Predictions of a model fitted to DFT

When Sc6Ir5Ge (space group No. 10) is calculated with ML-DFT-r2SCAN, the reflectance (λ = 550 nm) is 47.6 %.
When Sr2MnCu3Al4 (space group No. 115) is calculated with ML-DFT-r2SCAN, the reflectance (λ = 550 nm) is 61.7 %.
We ran ML-DFT-r2SCAN on Ta4VSn2 (space group Fmm2) and found that its reflectance (λ = 550 nm) is 53.1 %.
When SrAu6Ge3 (space group No. 146) is calculated with ML-DFT-r2SCAN, the reflectance (λ = 550 nm) is 59.6 %.
When La2CaFe7B2 (space group No. 166) is calculated with ML-DFT-r2SCAN, the reflectance (λ = 550 nm) is 53.5 %.
When CaCu2Sn (space group No. 51) is calculated with ML-DFT-r2SCAN, the reflectance (λ = 550 nm) is 58.7 %.
We ran ML-DFT-r2SCAN on TaV3N (space group No. 62) and found that its reflectance (λ = 550 nm) is 55.9 %.
We ran ML-DFT-r2SCAN on Ru5PtAl6 (space group No. 65) and found that its reflectance (λ = 550 nm) is 30.9 %.
When CaMg6In2 (space group No. 123) is calculated with ML-DFT-r2SCAN, the reflectance (λ = 550 nm) is 76.6 %.
We ran ML-DFT-r2SCAN on Ta4SiF (space group P4/mcc) and found that its reflectance (λ = 550 nm) is 52.6 %.
When Ag4Sn (space group I4/m) is calculated with ML-DFT-r2SCAN, the reflectance (λ = 550 nm) is 70.3 %.
When Mg2Cr3W3 (space group No. 65) is calculated with ML-DFT-r2SCAN, the reflectance (λ = 550 nm) is 57.1 %.
We ran ML-r²SCAN+rVV10 on La6Ir2SeO3 (space group No. 140) and found that its reflectance (λ = 550 nm) is 28.8 %.
When Sn3Bi2InO9 (space group No. 164) is calculated with ML-DFT-r2SCAN, the reflectance (λ = 550 nm) is 13.8 %.
We ran ML-DFT-r2SCAN on ThTi2SnN (space group Pnnm) and found that its reflectance (λ = 550 nm) is 49.2 %.
We ran ML-DFT-r2SCAN on Pd8Ga2In (space group No. 12) and found that its reflectance (λ = 550 nm) is 57.9 %.
We ran ML-DFT-r2SCAN on YGaRh (space group No. 12) and found that its reflectance (λ = 550 nm) is 50.5 %.
When Au7O8(NO3) (space group No. 212) is calculated with ML-DFT-r2SCAN, the reflectance (λ = 550 nm) is 28.0 %.
We ran ML-DFT-r2SCAN on Y3InAg4 (space group No. 123) and found that its reflectance (λ = 550 nm) is 46.8 %.
We ran ML-DFT-r2SCAN on PdRhSi (space group P21/m) and found that its reflectance (λ = 550 nm) is 51.3 %.
When YAuSnS (space group No. 166) is calculated with ML-r²SCAN+rVV10, the reflectance (λ = 550 nm) is 45.2 %.
When TiCuSn4Ru9Pt (space group No. 85) is calculated with ML-DFT-r2SCAN, the reflectance (λ = 550 nm) is 57.1 %.
We ran ML-DFT-r2SCAN on Y4InGe3 (space group Pmm2) and found that its reflectance (λ = 550 nm) is 42.2 %.
We ran ML-DFT-r2SCAN on La2MgRu2 (space group No. 12) and found that its reflectance (λ = 550 nm) is 55.0 %.
We ran ML-DFT-r2SCAN on Y2Ti5AlPd2 (space group No. 127) and found that its reflectance (λ = 550 nm) is 54.8 %.
We ran ML-DFT-r2SCAN on LiSm2GaO (space group No. 123) and found that its reflectance (λ = 550 nm) is 51.1 %.
We ran ML-DFT-r2SCAN on CaAu2Ti4 (space group No. 139) and found that its reflectance (λ = 550 nm) is 55.4 %.
We ran ML-DFT-r2SCAN on CaNbRh11 (space group No. 12) and found that its reflectance (λ = 550 nm) is 71.3 %.
We ran ML-DFT-r2SCAN on MgLaZn2 (space group No. 123) and found that its reflectance (λ = 550 nm) is 66.7 %.
We ran ML-DFT-r2SCAN on In4NiCoGa2 (space group R-3m) and found that its reflectance (λ = 550 nm) is 60.0 %.
We ran ML-DFT-r2SCAN on La8HfZrScAgIr5 (space group No. 99) and found that its reflectance (λ = 550 nm) is 50.4 %.
We ran ML-DFT-r2SCAN on ordered Cs2CaAl1.5In7.5 (space group No. 194) and found that its reflectance (λ = 550 nm) is 64.9 %.